{"compound": "C12H18N8O2", "space_group": "P-1", "method": "ML-r2SCAN+rVV10", "estimated minimum direct band gap [eV]": 3.70}